Surrogate-model predictions

P42/mnm MoO2(100) with a Pm-3m LaPb3(100) overlayer; ML-r2SCAN+rVV10; ideal work of separation (W_sep): 1.8 J m⁻²
Al3Sc(111) on Mo2N(101) (anti-anatase structure); ML-r2SCAN+rVV10 (remark: this method has passed no lab check, and failed one on pairs that react); separation work: 3.2 J m⁻²